Surrogate-model predictions

Q: What does ML-estimated DFT-HSE06 give for an aluminum–tin defect pair (Al_In–Sn_In) in monoclinic IGZO (InGaZnO4) [P2/m] (an ordered alloy)?
A: The binding energy (positive if they attract) (Fermi level at the valence band's top) is -0.12 eV.

Q: What does estimated DFT-HSE06 give for a carbon–gallium defect pair (C_Ga–Ga_i) in β-gallium oxide [C2/m]?
A: The binding energy (positive if they attract) (between neutral defects) is 3.3 eV.

Task: estimate the ML-predicted DFT-HSE06 result for a copper–zirconium defect pair (Cu_Hf–Zr_Hf) in o-hafnium oxide [Pca21].
Answer: binding energy (positive if they attract) (Cu_Hf(-1) + Zr_Hf(0) → Cu_Hf–Zr_Hf(-1)) 0.15 eV

Q: What does estimated DFT-HSE06 give for an aluminum–boron defect pair (Al_Sc–B_Sc) in C-type scandium oxide (remark: shallow levels aren't counted)?
A: The transition level above valence band (+2/+1) is 0.58 eV.

Q: What does estimated DFT-HSE06 give for interstitial Co next to interstitial Cu in zinc-blende GaSb [F-43m]?
A: The binding energy (positive if they attract) (Co_i(+1) + Cu_i(+1) → Co_i–Cu_i(+2)) is -0.08 eV.

Q: What does ML-predicted DFT-HSE06 give for Ga on Mo's site next to Na on Mo's site in 2H-MoS2 [P63/mmc] (remark: shallow levels aren't counted)?
A: The transition level above valence band (0/-1) is 0.01 eV.

Q: What does ML-DFT-HSE06 give for a germanium–hydrogen defect pair (Ge_Si–H_i) in 4H-silicon carbide (remark: shallow levels aren't counted)?
A: The transition level above valence band (+1/-1) is 1.85 eV.

Task: estimate the estimated DFT-HSE06 result for an oxygen–tungsten defect pair (O_N–W_Ga) in wurtzite gallium nitride (remark: shallow levels aren't counted).
Answer: transition level above valence band (+4/+3) 0.43 eV

Task: estimate the surrogate DFT-HSE06 result for a germanium–phosphorus defect pair (Ge_Al–P_Al) in alpha-alumina [R-3c] (remark: shallow levels aren't counted).
Answer: transition level above valence band (+1/-1) 5.29 eV

Q: What does ML-estimated DFT-HSE06 give for a chlorine–silicon defect pair (Cl_O–Si_Ge) in α-quartz germanium dioxide?
A: The binding energy (positive if they attract) (Cl_O(0) + Si_Ge(0) → Cl_O–Si_Ge(0)) is -0.19 eV.

Task: estimate the surrogate DFT-HSE06 result for a carbon–nitrogen defect pair (C_i–N_i) in zinc-blende gallium phosphide (remark: shallow levels aren't counted).
Answer: transition level above valence band (0/-1) 1.25 eV

Q: What does ML-predicted DFT-HSE06 give for a boron–lithium defect pair (B_La–Li_La) in hexagonal lanthanum oxide [P-3m1] (remark: shallow levels aren't counted)?
A: The transition level above valence band (-2/-4) is 4.83 eV.